Surrogate-model predictions (not first-principles results).

With ML-DFT-r2SCAN, we obtain for Fe5OSe4 (space group Pmmn) a predicted band gap of 0.18 eV.
Calculations on Zn6InB2Ir2Au21 (space group P2/m) with ML-DFT-r2SCAN yield a predicted band gap of 0.00 eV.
With ML-DFT-r2SCAN, we obtain for Rb3In3RhS8 (space group R-3m) a predicted band gap of 0.00 eV.
With ML-DFT-r2SCAN, we obtain for PrPdIn (space group P-62m) (remark: 4f levels left out) a predicted band gap of 0.00 eV.
With ML-DFT-r2SCAN, we obtain for Sc27Ni4Os18Rh2 (space group P4mm) a predicted band gap of 0.00 eV.
With ML-r2SCAN0, we obtain for HPO3 (space group Pbcm) a predicted band gap of 7.71 eV.
With ML-DFT-r2SCAN, we obtain for YTi6Mn2 (space group C2/c) a predicted band gap of 0.00 eV.
Calculations on TiHf2C2 (space group R-3m) with ML-DFT (LDA) yield a predicted band gap of 0.00 eV.
With ML-r2SCAN+rVV10, we obtain for Ir24H32FeN8O4 (space group P-1) a predicted band gap of 0.00 eV.
Calculations on Ni2CuZn8 (space group C2/m) with ML-DFT-r2SCAN yield a predicted band gap of 0.00 eV.
Calculations on CaY2Hf3Te3 (space group I4/mmm) with ML-DFT-r2SCAN yield a predicted band gap of 0.00 eV.
With ML-DFT-r2SCAN, we obtain for Ag2TeO4 (space group I41/a) a predicted band gap of 0.03 eV.
With ML-DFT-r2SCAN, we obtain for Rh8Ir (space group I4/mmm) a predicted band gap of 0.00 eV.
With ML-DFT-r2SCAN, we obtain for Nb2Co2Al (space group P4/mbm) a predicted band gap of 0.00 eV.
With ML-DFT-r2SCAN, we obtain for ScGa2CON (space group P63mc) a predicted band gap of 1.80 eV.
Calculations on SrSbRe2O6 (space group R3) with ML-DFT-r2SCAN yield a predicted band gap of 0.56 eV.